Estimated by a model fitted to DFT

crystal & symmetry & system & functional & migration barrier [eV] \\
\hline
HfO2 & Pca21 & As migration by the vacancy mechanism, polar orthorhombic, on O's site, paired with a vacancy of O, charge +1 & ML-r²SCAN & 2.2 \\
ordered zinc-blende InGaAs$_{2}$ & P$\bar{4}$m2, No. 115 & He$_\text{i}$ diffusion, doubly positive & ML-predicted r²SCAN & 0.69 \\
zinc-blende GaAs & F$\bar{4}$3m, No. 216 & migration of the C$_\text{As}$–V$_\text{As}$ pair, doubly negative & surrogate HSE06 & 2.38 \\
orthorhombic NiSi & Pnma, No. 62 & migration of the O$_\text{Ni}$–V$_\text{Ni}$ pair & ML-predicted r²SCAN & 2.28 \\
In2O3 & Ia-3 & Al migration by the interstitial mechanism, bixbyite, charge +1 & ML-estimated r²SCAN & 1.39 \\
ZrO2 & P21/c & S migration by the interstitial mechanism, monoclinic, charge 0 & ML-HSE06 & 1.83 \\
3C-SiC & F$\bar{4}$3m, No. 216 & interstitial vanadium diffusion, net charge +4 & ML-predicted HSE06 & 3.02 \\